Properties predicted by machine learning (not simulated directly).

[ML-r2SCAN+rVV10 shifted to the HSE06 gap] sodium silver plutonium chloride (NaAg2PuCl6) [R-3]: refractive index at 589 nm = 1.77